Surrogate-model predictions

Calculations on Nb on Hf's site next to Y on Hf's site in HfO2 (Pca21) with surrogate hybrid DFT (HSE06) yield a binding energy (positive if they attract) (Nb_Hf(+1) + Y_Hf(0) → Nb_Hf–Y_Hf(+1)) of 0.14 eV.